Estimates, from a fitted model

Under ambient conditions, Ti4Ni3SnO12 has an ML-estimated high-frequency dielectric constant of 5.9. Under ambient conditions, K2GeP2 has an ML-estimated high-frequency dielectric constant of 5.7.